Machine-learning estimates, not calculations

[ML-predicted r2SCAN meta-GGA] zinc-blende AlAs, Ga_i diffusion, q = +1: migration barrier = 1.17 eV
[ML-predicted r2SCAN meta-GGA] monoclinic ZrO2, Sn_i diffusion, q = +2: migration barrier = 2.47 eV
[ML-predicted HSE06 hybrid DFT] polar orthorhombic HfO2, Fe_i diffusion, q = +2: migration barrier = 2.76 eV
[estimated HSE06 hybrid DFT] TiO2 in I41/amd, Ge migration by the interstitial mechanism, anatase, charge +2: migration barrier = 1.02 eV
[estimated HSE06 hybrid DFT] In2O3 in Ia-3, Cd migration by the interstitial mechanism, bixbyite, charge +2: migration barrier = 1.04 eV
[ML-estimated r2SCAN meta-GGA] corundum Al2O3, C_i diffusion, q = +2: migration barrier = 3.08 eV
[ML-r2SCAN meta-GGA] wurtzite GaN, Ni_i diffusion, q = +1: migration barrier = 0.75 eV
[ML-predicted r2SCAN meta-GGA] 3C-SiC, P_i diffusion, q = +2: migration barrier = 2.19 eV
[estimated r2SCAN meta-GGA] zircon-type HfSiO4, Mo_i diffusion, q = +4: migration barrier = 1.24 eV
[ML-HSE06 hybrid DFT] fluorite-type CaF2, In_i diffusion, q = +1: migration barrier = 1.15 eV
[ML-estimated r2SCAN meta-GGA] rhombohedral LaAlO3, Mn_i diffusion, q = +3: migration barrier = 1.56 eV
[ML-predicted r2SCAN meta-GGA] Si2N2O in Cmc21, P migration by the interstitial mechanism, orthorhombic, charge 0: migration barrier = 0.89 eV
[estimated r2SCAN meta-GGA] zinc-blende GaP, Mn_i diffusion, q = +1: migration barrier = 0.54 eV
[ML-predicted r2SCAN meta-GGA] bulk 2H-WSe2, interstitial vanadium diffusion, q = +2: migration barrier = 1.43 eV
[ML-r2SCAN meta-GGA] diamond-cubic C, Be_i diffusion, q = +2: migration barrier = 1.25 eV
[ML-r2SCAN meta-GGA] GaAs in F-43m, Hf migration by the interstitial mechanism, zinc-blende, charge +2: migration barrier = 1.68 eV
[ML-predicted HSE06 hybrid DFT] BAs in F-43m, Ca migration by the interstitial mechanism, zinc-blende, charge +2: migration barrier = 1.98 eV
[estimated r2SCAN meta-GGA] α-quartz GeO2, H_i diffusion, q = -1: migration barrier = 0.7 eV
[ML-estimated HSE06 hybrid DFT] hexagonal BN, Co_i diffusion, q = 0: migration barrier = 0.13 eV
[ML-estimated r2SCAN meta-GGA] α-quartz SiO2, interstitial vanadium diffusion, q = +1: migration barrier = 0.72 eV
[surrogate r2SCAN meta-GGA] SiGe in F-43m, Bi migration by the interstitial mechanism, ordered zinc-blende, charge -1: migration barrier = 1.26 eV
[surrogate r2SCAN meta-GGA] zinc-blende CdTe, Cd-vacancy-assisted migration of Cd-site Sc, q = -1: migration barrier = 1.21 eV
[ML-predicted r2SCAN meta-GGA] ordered ferroelectric Hf0.5Zr0.5O2, Cr_i diffusion, q = +2: migration barrier = 2.33 eV
[ML-predicted r2SCAN meta-GGA] orthorhombic YF3, La_i diffusion, q = +3: migration barrier = 1.96 eV
[estimated r2SCAN meta-GGA] BeO in P63mc, Ta migration by the vacancy mechanism, wurtzite, on Be's site, paired with a vacancy of Be, charge -1: migration barrier = 2.45 eV
[ML-estimated r2SCAN meta-GGA] Y3Al5O12 in Ia-3d, La migration by the interstitial mechanism, garnet, charge +3: migration barrier = 1.56 eV
[ML-predicted HSE06 hybrid DFT] SnO2 in P42/mnm, Si migration by the interstitial mechanism, rutile, charge +2: migration barrier = 1.11 eV
[ML-predicted HSE06 hybrid DFT] diamond-cubic Ge, Re_i diffusion, q = +1: migration barrier = 1.03 eV
[surrogate r2SCAN meta-GGA] zinc-blende ZnTe, Au_i diffusion, q = +1: migration barrier = 0.38 eV
[estimated r2SCAN meta-GGA] wurtzite ZnO, Zn-vacancy-assisted migration of Zn-site Mn, q = -1: migration barrier = 1.16 eV
[ML-r2SCAN meta-GGA] bixbyite Y2O3, Si_i diffusion, q = -2: migration barrier = 1.59 eV
[ML-predicted HSE06 hybrid DFT] zinc-blende InP, N_i diffusion, q = -1: migration barrier = 1.67 eV